ML-r2SCAN gives the AlN (0001̄)–Ir interface an interface energy of 2.5 J/m².
ML-r2SCAN predicts that the (311) face of MgHfCoNi in F4̄3m, #216 has a surface energy of 2.1 J/m².
ML-r2SCAN with hybrid band edges predicts that amorphous Ba₂Ta₂O₇ on Si (remark: a learned potential made the glass; this method failed a lab check) has an electron barrier of 1.4 eV.
ML-HSE06 gives amorphous Si₀.₇₆Ta₀.₂₄O₂.₁₂ (remark: a learned potential made the glass) a predicted gap with tail states of 5.4 eV.
ML-r2SCAN gives ScGe on AlP(001) an interface energy of 0.0 J/m².
ML-r2SCAN gives Rb₈Be₂Al₃Cu₃As₈ in Imm2, #44 (temperature: 300 K) an isotopically pure lattice thermal conductivity of 1.0 W/(m K).
ML-r2SCAN gives CeRhAl in Pnma a shear modulus of 32 GPa.
ML-PBEsol predicts that the (0001) face of Hf₃Fe₈Ge in R3m, #160 has a surface energy of 2.4 J/m².
ML-HSE06 gives the (010) face of SrCuBiSb₄Se₃S₆ in P1̄, #2 (from the bulk band edges) an ionization energy of 5.5 eV.
ML-r2SCAN+rVV10 gives monolayer BiOCl on Ti(10-11) a unrelaxed work of separation of 5.3 J/m².
ML-r2SCAN+rVV10 with HSE06 band edges predicts that a Rh (111)/LaPO₄ (010) stack has an electron barrier of 4.0 eV.
ML-r2SCAN+rVV10 predicts that the (221) face of La₅RhTe₄ in P4̄2m, #111 has a surface energy of 0.7 J/m².
ML-r2SCAN+rVV10 gives the (100) surface of Ti2Ag2Se in C2/m a work function of 4.2 eV.
ML-HSE06 predicts that amorphous Si₀.₉₆Mg₀.₀₄O₁.₉₆ (remark: a learned potential made the glass) has a predicted gap with tail states of 6.1 eV.
ML-r2SCAN+rVV10 predicts that amorphous S₄₇Se₃Te₃₃W₁₇ (remark: a learned potential made the glass) has a density of 5.0 g/cm³.
ML-r2SCAN gives the (100) face of Zr₂SnO₅ in P2₁/m, #11 a surface energy of 0.2 J/m².
ML-r2SCAN+rVV10 with HSE06 band edges predicts that a fcc Ag (100)/hexagonal AlN (112̄0) Schottky contact (remark: this method failed a lab check) has an electron barrier of 2.8 eV.
ML-r2SCAN gives CaNb₄O₁₁ in P6₃22, #182 a mean linear thermal expansion at 300 K of 8 ppm/K.
ML-r2SCAN gives ScCrS₃ in Pnma, #62 (temperature: 300 K) an isotopically pure lattice thermal conductivity of 5 W/(m K).
ML-r2SCAN+rVV10 predicts that Ag(001) on Pt2Si(101) (ThH2 structure) (remark: this method failed a lab check) has a work of separation of 2.3 J/m².
ML-r2SCAN+U predicts that AlVO4 in I-4 has a bulk modulus of 11 GPa.
ML-r2SCAN gives the (210) surface of AlSi9BN14 in Pmc21 a surface energy of 2.3 J/m².
ML-r2SCAN+rVV10 predicts that amorphous B67H27Si6 at 1.876 g/cm³ (remark: a learned potential made the glass) has a Young's modulus of 150 GPa.
ML-r2SCAN gives the (0001) face of V₄MgC₃ in P6₃/mmc, #194 a surface energy of 1.7 J/m².